Source of all values: a machine-learned model estimating the named method's output, not calculations or measurements. Some random noise has been added.

As for CuZn(110) on TaN(001) (rock salt structure) with Cl at 10.4 atoms per nm² trapped beneath the film (remark: not checked against measurements), the work of separation with ML-estimated r2SCAN comes out at 0.37 J/m².
Entry for an overlayer of Na(110) on ZrO2(210) (polar orthorhombic hafnia structure) with 8.6 atoms of H per square nanometre at the buried interface (remark: this method failed a lab check: a work of adhesion's change between two substrates): ML-estimated r2SCAN+rVV10 relaxed interfacial work of separation = 1.2 J/m2.
The relaxed separation energy per unit area that ML-estimated r2SCAN assigns to the CuPd(110)/Sr-ended cubic perovskite-type SrVO3(001) boundary decorated with S impurities at 1.4e15 cm⁻² (remark: not checked against measurements) is 0.74 J/m2.
Within ML-estimated r2SCAN+rVV10, the relaxed work of separation (cost per unit area of detaching the film, with the impurity on the more favourable face) for V(110) in contact with LaAlO3(11-20) (rhombohedral perovskite structure) across an interface containing F at a dose of 2.5e14 cm^-2 (remark: this method failed a lab check: a work of adhesion's change between two substrates) comes to 2.2 J/m2.
In the case of Ta(110) on ZrO2-ended BaZrO3(001) (cubic perovskite structure) with 11.4 atoms of B per square nanometre where the two meet (remark: not checked against measurements), the interfacial work of separation (both surfaces relaxed, impurity retained by the one that binds it more strongly) from ML-estimated r2SCAN is 1.2 J/m².
In ML-estimated r2SCAN, the relaxed film-substrate work of separation associated with Ba(110) on MgSiN2(100) (β-NaFeO2 structure) with O at a dose of 8.3e14 cm^-2 trapped beneath the film (remark: not checked against measurements) is 0.93 J/m2.
The relaxed adhesion energy (work per area to split the interface, minimized over which surface keeps the impurity) obtained with ML-estimated r2SCAN+rVV10 for the interface between RuAl(110) and rhenium diboride-type ReB2(11-20) containing 1.2e15 O atoms per square centimetre (remark: this method has passed no lab check, and failed one on pairs that react) is 1.97 J/m2.
The short answer is that the ML-estimated r2SCAN+rVV10 interfacial work of separation (both surfaces relaxed, impurity retained by the one that binds it more strongly) for Sn(100) deposited over B at an areal density of 6.2 nm^-2 on ZrN(110) (rock salt structure) (remark: this method has passed no lab check, and failed one on pairs that react) is about 1.8 J/m².
Note on a layer of NiAl(110) on a substrate of Ti2N(110) (anti-rutile structure) with 0.08 ML of Cl sandwiched between them (remark: this method has passed no lab check, and failed one on pairs that react): work of separation after relaxation with ML-estimated r2SCAN+rVV10 is about 1.7 J/m².
Turning to the interface between Cu(111) and Hf-ended HfB2(0001) (aluminium diboride structure) containing 10.5 Mn atoms per square nanometre (remark: not checked against measurements), the ML-estimated r2SCAN relaxed work of adhesion amounts to about 3.34 J/m².
Going by ML-estimated r2SCAN+rVV10, the work of separation (relaxed, with the impurity staying on whichever surface gives the lower energy) for Al(111)/tugarinovite-type MoO2(010) with H at 0.50 monolayer coverage between film and substrate (remark: this method has passed no lab check, and failed one on pairs that react) should be 2.4 J/m2.
Going by ML-estimated r2SCAN+rVV10, the impurity-modified work of separation for monoclinic tungsten trioxide-type WO3(010) coated with Pt(111), with 0.40 ML of Cl at the boundary (remark: this method failed a lab check: a work of adhesion's change between two substrates) should be 0.27 J/m2.
Note that the ML-estimated r2SCAN work of separation (relaxed, with the impurity staying on whichever surface gives the lower energy) for SiO2(101) (α-cristobalite structure) coated with Ag(111), with 3.7 C atoms per square nanometre at the boundary (remark: not checked against measurements) is 0.3 J/m².
With exchange and correlation described by ML-estimated r2SCAN, the relaxed separation work (lower of the values for leaving the impurity on the film or on the substrate) for the TiAl(101)/ZrO2-ended BaZrO3(001) (cubic perovskite structure) interface after the addition of N at 0.71 monolayer coverage (remark: not checked against measurements) is 1.4 J/m2.
We report the ML-estimated r2SCAN+rVV10 relaxed separation work for TiN(001) deposited over C at 0.50 monolayer coverage on MnP-type NiGe(111) (remark: this method has passed no lab check, and failed one on pairs that react) as 0.82 J/m².
The ML-estimated r2SCAN result for the relaxed separation work (lower of the values for leaving the impurity on the film or on the substrate) of a film of Au(001) on MnP-type NiSi(011) with N at a coverage of 0.67 ML at the interface (remark: not checked against measurements) is 1.1 J/m².
With exchange and correlation described by ML-estimated r2SCAN+rVV10, the work of separation (relaxed separated slabs minus the joined interface, per unit area, with the impurity on its preferred side) for Ca(001) bonded to Hf-ended aluminium diboride-type HfB2(0001) with 4.3 atoms/nm² of Zr in between (remark: this method has passed no lab check, and failed one on pairs that react) is 1.46 J/m².
The relaxed film-substrate work of separation obtained with ML-estimated r2SCAN for the Ni(111)/cubic perovskite-type KTaO3(110) interface with a sheet density of 1.2e15 O atoms per cm² (remark: not checked against measurements) is 0.4 J/m².
